{"compound": "GaTm₂Na₃Se₃S₃", "space_group": "I4₁/amd", "system": "Mg dopant on a Ga site", "method": "ML-r2SCAN+rVV10 with HSE06 band edges", "remark": "further charges may be stable; 4f levels left out", "(0/−) acceptor level above the valence band [eV]": 0.43}
{"compound": "Nb(110)/La-terminated La₂SiO₅(010) (X1 oxyorthosilicate structure) stack", "method": "ML-r2SCAN+rVV10 with HSE06 band edges", "φBn [eV]": 1.73}
{"compound": "AgNbO3/PbHfO3 on Ba0.5Sr0.5ZrO3(001)", "method": "an ML model of a dielectric-dependent hybrid + SOC", "remark": "this method failed a lab check", "Ev(AgNbO₃) - Ev(PbHfO₃) [eV]": 0.03}
{"compound": "Nb(110)/Al₂SiO₅(001) (andalusite structure) stack", "method": "ML-r2SCAN+rVV10 with HSE06 band edges", "φBn [eV]": 2.96}
{"compound": "ZrBaGe₂O₇", "space_group": "C2", "system": "vacancy on the O sublattice", "method": "an ML model of the study of a defect (r2SCAN, against HSE06's band edges)", "remark": "further charges may be stable", "defect formation energy (DFE) with EF at the center of the band gap, under defect-favoring growth conditions [eV]": 0.69}
{"compound": "Ho/CdS(101̄0) stack", "method": "ML-DFT (r2SCAN)", "interfacial energy γ [J/m²]": -4.24}
{"compound": "monolayer arsenene on VTe2", "method": "ML-r2SCAN+rVV10", "unrelaxed interfacial cleavage energy [J/m²]": 0.26}
{"compound": "Ru₃Ra₂O₈", "space_group": "C2/m", "method": "ML-r2SCAN+rVV10", "modulus of elasticity in shear [GPa]": 30.8}
{"compound": "H₅BCBr", "space_group": "Cmc2₁", "method": "ML-DFT (r2SCAN)", "high-frequency dielectric constant ε∞ (r2SCAN)": 2.58}
{"compound": "SbCr₇O₁₂", "space_group": "P1̄", "system": "neutral vacancy on the O sublattice, O-rich", "method": "ML-DFT (r2SCAN)", "defect formation enthalpy ΔHf [eV]": 4.50}
{"compound": "RuTe₂ (ruthenium ditelluride)", "space_group": "Pnnm", "system": "(001) surface, from the bulk band edges", "method": "ML-hybrid DFT (HSE06)", "ionization potential (IP) [eV]": 4.79}
{"compound": "tetragonal HgCdTe₂(100) [zincblende (110)]/cubic SrTiO₃(100) heterointerface, coincidence cell 2", "method": "ML-r2SCAN+rVV10 with HSE06 band edges", "Ev(HgCdTe₂) - Ev(SrTiO₃) [eV]": 2.41}
{"compound": "ScOCl", "space_group": "C2/m", "method": "ML-r2SCAN+rVV10", "remark": "without LO-TO splitting", "top zone-centre optical mode [cm-1]": 613}
{"compound": "In₂Tc₅O₈", "space_group": "C2/m", "method": "ML-hybrid DFT (HSE06)", "predicted electronic band gap [eV]": 0.03}
{"compound": "Ge5Cu", "space_group": "P4/mmm", "system": "(001) surface", "method": "ML-DFT (r2SCAN)", "γ_surf [J/m²]": 0.81}
{"compound": "MgPd3Al9", "space_group": "C2/m", "method": "ML-DFT (r2SCAN)", "predicted electronic band gap [eV]": 0.00}
{"compound": "ordered LuCdTe₀.₈₇₅S₀.₁₂₅P", "space_group": "P4/mmm", "system": "temperature: 300", "method": "ML-DFT (r2SCAN)", "isotropic average of the lattice thermal conductivity tensor at 300 K without isotopic disorder (phonon Boltzmann equation, r2SCAN meta-GGA) [W/(m K)]": 2.17}
{"compound": "VH2 on Si(001), with segregated S", "method": "ML-DFT (r2SCAN)", "interfacial energy γ [J/m²]": 1.03}
{"compound": "TlTeSe", "space_group": "R3m", "method": "ML-hybrid DFT (HSE06)", "predicted electronic band gap [eV]": 0.26}
{"compound": "orthorhombic Ag₃Sn(100)/tetragonal AcOBr(001) interface", "method": "ML-r2SCAN+rVV10", "remark": "this method failed a lab check", "separation work [J/m²]": 0.32}
{"compound": "ReSi/InP(100) stack", "method": "ML-DFT (r2SCAN)", "interfacial energy γ [J/m²]": 1.39}
{"compound": "Pt(110)–1L-SnS₂ interface", "method": "ML-r2SCAN+rVV10", "unrelaxed interfacial cleavage energy [J/m²]": 2.15}
{"compound": "TiRh₃/AlSb(001) stack", "method": "ML-r2SCAN with HSE06 band edges", "remark": "this method failed a lab check", "φBn [eV]": 1.08}
{"compound": "RuAl(110) on TiO2-ended BaTiO3(001) (cubic perovskite structure)", "method": "ML-r2SCAN+rVV10 with HSE06 band edges", "φBn [eV]": 0.11}